Learned estimates of DFT results for materials that may not exist (not calculations).

- Ba2FeSeO2 (C2/c), interstitial Se, under the most favorable growth conditions for the defect: ML-r²SCAN with HSE06 band edges (remark: further charges may be stable) formation energy with Fermi level in mid gap 2.1 eV
- In2MoO4(TaO3)2 (P2_1/c), Sn replacing In, under the most favorable growth conditions for the defect: ML-r²SCAN+rVV10 with HSE06 band edges (remark: further charges may be stable) formation energy with Fermi level in mid gap 0.0 eV
- InGa2Te3 (C2/m), S replacing Te, under the most favorable growth conditions for the defect: ML-r²SCAN+rVV10 with HSE06 band edges (remark: further charges may be stable) formation energy with Fermi level in mid gap 0.1 eV
- Ba3Sr9Bi4Br12 (C2), interstitial Li atom: an ML model of the study of a defect (r²SCAN, against HSE06's band edges) (remark: further charges may be stable) defect's formation energy in mid-gap, under the growth that favours it -0.1 eV
- Hf2N2Se (P6_3/mmc), Pt replacing N, under the most favorable growth conditions for the defect: ML-r²SCAN with HSE06 band edges (remark: further charges may be stable) formation energy with Fermi level in mid gap 3.3 eV
- RbBaScWO6 (F-43m), interstitial O, under the most favorable growth conditions for the defect: ML-r²SCAN with HSE06 band edges (remark: further charges may be stable) formation energy with Fermi level in mid gap 3.0 eV
- majindeite (Mg2Mo3O8), Ga replacing Mg, under the most favorable growth conditions for the defect: ML-r²SCAN with HSE06 band edges (remark: further charges may be stable) formation energy with Fermi level in mid gap -0.3 eV
- GaAlN2 (Pmc21), Zn on Al's site, in the growth that favours it most: ML-r²SCAN with HSE06 band edges (remark: further charges may be stable) formation energy with Fermi level in mid gap 1.3 eV